Task: estimate the ML-HSE06, of the electrons alone, at long wavelengths result for Hf3GeO8 (P2).
Answer: optical anisotropy Δn 0.058

Task: estimate the ML-r2SCAN+rVV10 shifted to the HSE06 gap result for Tl2PuI6 (P-31m).
Answer: refractive index perpendicular to the c axis at 589 nm 2.10

Task: estimate the ML-r2SCAN with HSE06 band edges result for a Fe substitutional on Ge (Fe_Ge) in GeSiSe4 (I-4) (remark: further charges may be stable).
Answer: Ec − ε(0/-1) 1.89 eV

Task: estimate the ML-DFT (r2SCAN) result for LaCu6Si2 (P4/mmm).
Answer: dip reflectance 49.0 %

Task: estimate the ML-DFT (r2SCAN) result for La7InSn7GePd3 (P4/n).
Answer: quasi-static Q_LSPR (−ε1/ε2) at 633 nm 0.03

Task: estimate the ML-DFT (r2SCAN) result for Ba2HfRuO6 (Fm-3m).
Answer: largest sphere-integrated spin magnetisation 1.14 μB

Task: estimate the ML-DFT (r2SCAN) result for Ca6Mn4AlPd7 (Ama2).
Answer: quasi-static Q_LSPR (−ε1/ε2) at 633 nm 0.45

Task: estimate the ML-DFT (r2SCAN) result for F2MoB6 (P6/mmm).
Answer: bulk resistivity times mean free path along the axis where the product is largest 95 ×10⁻¹⁶ Ω m²